Estimates from a network trained on simulations for real and hypothetical materials (not first-principles results)

[ML-r2SCAN+rVV10 with HSE06 band edges] Pnma NaMgF3(010) on P-4m2 AlInAs2(112) [zincblende (110)]: ΔEv (NaMgF3 relative to AlInAs2) = -5.7 eV
[ML-r2SCAN+rVV10 with HSE06 band edges] rhombohedral Al2O3 (01-12) with an Ag2SO4 (111) overlayer, coincidence cell 2: ΔEv (Ag2SO4 relative to Al2O3) = 0.5 eV
[ML-r2SCAN+rVV10 with HSE06 band edges] Pnma CaTiO3(100) on Pm-3m Na3OCl(110): ΔEv (CaTiO3 relative to Na3OCl) = -2.2 eV
[ML-r2SCAN+rVV10 with HSE06 band edges] LiAlSi (110) with a trigonal Si3N4 (10-10) overlayer: ΔEv (Si3N4 relative to LiAlSi) = -2.4 eV